Approximate values from a learned model for known or invented materials (not first-principles results)

At the ML-DFT (r2SCAN) level, Ga2Zn5Mg (I4/mmm, #139) shows a daylight through a 10 nm film of 12.1 %.
According to ML-r2SCAN+rVV10, Sr2Ag2SbP (P-6m2) has a colour CIELAB (L*) of 74.7.